Surrogate-model predictions

hexagonal MnAs (10-10) on tetragonal Mo<sub>2</sub>N (001); surrogate r2SCAN+rVV10; W<sub>sep</sub>: 1.99 J/m2
monoclinic Ti<sub>8</sub>Se<sub>3</sub> (001) on cubic TiIr<sub>3</sub> (110); surrogate r2SCAN+rVV10; W<sub>sep</sub>: 4.78 J/m2
SiO<sub>2</sub> (001) [P4<sub>1</sub>2<sub>1</sub>2] on orthorhombic AlGaN<sub>2</sub> (010) [wurtzite (10-10)]; surrogate r2SCAN+rVV10; W<sub>sep</sub>: 1.56 J/m2
Cmcm TiSi2(001) on Fm-3m KI(100); surrogate r2SCAN+rVV10 (remark: this method failed a lab check: work of separation); W<sub>sep</sub>: 0.3 J/m2
cubic TiW (111) [bcc (111)] on monoclinic ZrSe<sub>3</sub> (001); surrogate r2SCAN+rVV10 (remark: this method failed a lab check: work of separation); W<sub>sep</sub>: 3.3 J/m2
hexagonal Nb<sub>2</sub>AlC (0001) on rhombohedral Ba<sub>3</sub>Nb<sub>2</sub>O<sub>8</sub> (0001); surrogate r2SCAN+rVV10 (remark: this method failed a lab check: work of separation); W<sub>sep</sub>: 1.38 J/m2
Pnma PdGe(011) on Pbcn Mo2C(101); surrogate r2SCAN+rVV10; W<sub>sep</sub>: 3.7 J/m2
D8m W<sub>5</sub>Si<sub>3</sub> (110) on face-centered cubic Pt (111); surrogate r2SCAN+rVV10; W<sub>sep</sub>: 5.12 J/m2
Re (0001) in contact with X2 oxyorthosilicate-type Y<sub>2</sub>SiO<sub>5</sub> (−111); surrogate r2SCAN+rVV10 (remark: this method failed a lab check: a work of adhesion's change between two substrates); W<sub>sep</sub>: 1.23 J/m2
orthorhombic NiSi (001) on orthorhombic ScGe (111); surrogate r2SCAN+rVV10; W<sub>sep</sub>: 2.55 J/m2
L12 TmIn<sub>3</sub> (110) on TaN (11-20) [P-6m2]; surrogate r2SCAN+rVV10; W<sub>sep</sub>: 2.73 J/m2
B1 NdSb (100) on cubic RbH (100); surrogate r2SCAN+rVV10 (remark: this method failed a lab check: work of separation); W<sub>sep</sub>: 0.53 J/m2